Q: What does ML-r2SCAN+rVV10 give for Zn2BiInTe5 (space group No. 36)?
A: The compression modulus is 34.2 GPa.